Ga0.25Al0.75As/In0.5Al0.1875Ga0.3125P on a (110) GaAs substrate
functional: ML-HSE06 + spin-orbit coupling
remark: this method failed a lab check
VBO (Al0.75Ga0.25As relative to In0.5Al0.1875Ga0.3125P): 0.17 eV

CoAl(110)–CaMoO4(001) (scheelite structure) interface
functional: ML-r2SCAN+rVV10 with HSE06 band edges
ΦBn: 0.63 eV

InAlAs2(110) contacted by ZrB2
functional: ML-DFT (r2SCAN)
interfacial energy: 1.73 J m-2

AgCd2AlS4 (I-42m), Cd hopping between interstitial positions, ion charge: 2, path: the easiest
functional: ML-HSE06 on a learned potential's paths
E_mig: 0.49 eV

yttrium oxyfluoride (P4/nmm), substitutional Ag on the Y site
functional: ML-hybrid DFT (HSE06)
remark: further charges may be stable
acceptor level (0/1-) above Ev: 1.57 eV

Nb3Mo6Pd3C2 (Fd-3m)
functional: ML-DFT (r2SCAN)
average linear thermal expansivity at T = 300 K: 6.8 ppm/K

Zr12CdSnGe4C6 (P-6)
functional: ML-DFT (r2SCAN)
ΔHf: -0.85 eV/atom

GaSb/AlAs0.375Sb0.625 on GaAs(001)
functional: ML-HSE06 + spin-orbit coupling
remark: this method failed a lab check
CBO (AlAs0.375Sb0.625 relative to GaSb): -0.21 eV